Machine-learning estimates, not calculations

bixbyite yttrium sesquioxide, Mn_i migration, q=0 by surrogate hybrid DFT (HSE06) → migration barrier 0.98 eV